ML estimates for known or invented materials.

P6422 TaSi2(10-10) on R-3m Ba2PCl(10-14) / ML-r2SCAN+rVV10 with HSE06 band edges (remark: this method failed a lab check) / electron barrier 0.37 eV
cubic TiW (110) [bcc (110)] contact to rhombohedral RbTbSe2 (10-14) / ML-r2SCAN+rVV10 with HSE06 band edges (remark: this method failed a lab check; 4f levels left out) / electron barrier 0.34 eV